The numbers that follow are not calculations or measurements: all are machine-learned estimates of what the specified method would give. Some random noise has been added.

The relaxed film-substrate work of separation obtained with ML-estimated r²SCAN for the Sn(100)/HfGeO4(001) (scheelite type) boundary decorated with F at a coverage of 0.20 ML (remark: not checked against measurements) is about 0.4 J m⁻².
Note on the Sr-Co pair (SrZr–CoZr) in zircon (ZrSiO4): binding energy of the complex (> 0 is attractive) for neutral defects with ML-estimated HSE is 0.36 eV.
Method: ML-estimated HSE; property: binding energy of the complex (neutral pair from neutral constituents, positive if bound); structure: a defect pair of a platinum atom occupying a copper lattice site and an antimony atom occupying an oxygen lattice site in cuprite (dicopper oxide); value: about 1.4 eV.
For a system consisting of Cu at an interstitial site at the interface that Si(001) forms with Cd (hcp) (remark: an idealized interface), the ML-estimated r²SCAN segregation energy (final minus initial energy as the dopant leaves the semiconductor interior for the best interface site) is -1.0 eV.
For the nickel-manganese pair (Ni_Ge–Mn_i) in germanium, we find the ML-estimated HSE complex binding energy (positive = bound) for neutral pair from neutral constituents to be 1.7 eV.
Modelling the F–Y complex (F_i–Y_Ge) in diamond-cubic Ge (No. 227) with ML-estimated HSE, one finds that the E_bind for neutral defects (positive if bound) is 1.8 eV.
For a substitutional antimony impurity at the magnesium site next to a vanadium interstitial in rock salt MgO, we find the ML-estimated HSE binding energy (energy released on pairing) for neutral defects to be about 3.22 eV.
Estimated binding energy Eb for neutral pair from neutral constituents (positive means attraction) for a nearest-neighbor Ti_Be–S_i pair in wurtzite beryllium monoxide (ML-estimated HSE): 5.54 eV.
Using ML-estimated r²SCAN+rVV10, we find that the work of adhesion (energy per area to part the interface into relaxed surfaces, leaving the impurity where the energy is lower) for a film of Cr(110) on N-terminated Ti3AlN(001) (antiperovskite type) with O at an areal density of 9.9 nm^-2 at the interface (remark: this method has passed no lab check, and failed one on pairs that react) is about 2.1 J m⁻².
Density functional theory with ML-estimated r²SCAN puts the interface segregation energy for Cl at an interstitial site at the interface of Si(110) with an overlayer of Ca (remark: an idealized interface) at -6.4 eV.
The ML-estimated r²SCAN result for the segregation energy (best interface site versus semiconductor bulk, negative values favour pile-up) of Co at an interstitial site sitting between the Hf2Si film and the SiGe(001) surface (remark: an idealized interface) is -2.5 eV.
What does ML-estimated r²SCAN give for the work of separation after relaxation of the In(101)/HfC(001) (rock salt type) boundary decorated with Al at a dose of 1.3e15 cm^-2 (remark: not checked against measurements)? 1.2 J m⁻².
If ML-estimated HSE is used for the Nb adatom and an extra H atom on the monolayer on neighbouring sites in single-layer MoSe2, the resulting pair binding strength (energy by which the neutral pair lies below its separate neutral constituents) is 1.1 eV.
Within the ML-estimated r²SCAN approximation, the work of separation after relaxation for the Mo(110)/HfO2(111) (baddeleyite structure) boundary decorated with 8.2 atoms/nm² of S (remark: not checked against measurements) takes the value 0.1 J m⁻².
